Neural-network predictions for known or invented materials (not calculations).

ScSrTe4Y (P2/m) by ML-DFT-r2SCAN => r2SCAN-BTE orientationally averaged lattice thermal conductivity at 300 K in the isotopically pure limit 2.9 W/m·K
GaMgTe2 (F222), at a temperature of 300 K by ML-r²SCAN+rVV10 => monoisotopic lattice thermal conductivity 2.5 W/m·K
F2PtSe6 (C2/m), at a temperature of 300 K by ML-r²SCAN+rVV10 => monoisotopic lattice thermal conductivity 2.1 W/m·K
NaFeF3 (sodium iron trifluoride) (Cmcm), at a temperature of 300 K by ML-r²SCAN+U => monoisotopic lattice thermal conductivity 2.6 W/m·K